ML-r2SCAN+rVV10 with HSE06 band edges gives monolayer MoSSe (S side down) on Au(110) (remark: this method failed a lab check) a barrier height ΦBn of 0.38 eV.
ML-r2SCAN+rVV10 with HSE06 band edges gives monolayer BiOCl on an IrO₂(110) electrode (remark: this method failed a lab check) a barrier height ΦBn of 0.33 eV.